Every entry in this file is a machine-learned estimate of what the listed functional would return, not a calculated or measured result. Some random noise has been added.

Applied to substitutional As at the interface of a-TiZrO₄ on Ge(001) (remark: an idealized interface; a learned potential made the glass), ML-predicted r²SCAN gives the minimum segregation energy (interface minus semiconductor interior, at the most favourable site) as -0.65 eV.
System: the Nb(110)/matlockite-type LaOCl(001) boundary decorated with 10.4 atoms/nm² of B (remark: not checked against measurements); functional: ML-predicted r²SCAN; work of adhesion (energy per area to part the interface into relaxed surfaces, leaving the impurity where the energy is lower): 0.5 J/m2.
According to ML-predicted r²SCAN, the segregation energy (dopant energy at the best interface site minus that inside the semiconductor) for P at a site normally held by Si at the buried interface of ScNiSi (relaxed from COD 1523283)-covered Si(111) (remark: an idealized interface) equals about -2.0 eV.
Note that the ML-predicted r²SCAN interfacial dopant segregation energy for the S interstitial at the interface that Si(111) forms with WB₂ (remark: an idealized interface) is -3.2 eV.
The ML-predicted r²SCAN result for the interface segregation energy of one Ge atom in place of a host Si atom at the interface that Si(111) forms with Pt₂Ge (remark: an idealized interface) is -0.1 eV.
The ML-predicted r²SCAN functional places the segregation energy (best interface site versus semiconductor bulk, negative values favour pile-up) for V₃Sn on Si(110) with the Sn_Si substitutional defect at the interface (remark: an idealized interface) at about 0.1 eV.
